Estimates for ideal, clean interfaces

When tetragonal MnAl(201)/orthorhombic Fe3Al2Si4(010) is calculated with ML-estimated r2SCAN+rVV10, the work of separation is 3.26 J/m².